Task: estimate the ML-r²SCAN result for BaTiNiP₂ [I-4m2, #119] (temperature: 300).
Answer: isotopically pure average lattice thermal conductivity at 300 K (r2SCAN, BTE) 4.9 W/(m K)

Q: What does ML-r2SCAN+rVV10 give for Ti₃ZrS₈ [I-4, #82] (temp. 300 K)?
A: The monoisotopic lattice thermal conductivity is 3.20 W/(m K).

Task: estimate the ML-r²SCAN result for La₂ZnO₄ [Pnma, #62] (temp. 300 K).
Answer: monoisotopic lattice thermal conductivity 3.6 W/(m K)

Task: estimate the ML-r²SCAN result for Ca₃BeO₄ [Pm-3m, #221] (temperature: 300).
Answer: isotopically pure average lattice thermal conductivity at 300 K (r2SCAN, BTE) 7.1 W/(m K)